Surrogate-model predictions

- TiSb2 (112) on a Mn2Au (110) substrate: ML-estimated r²SCAN+rVV10 work of separation per unit area 2.06 J m⁻²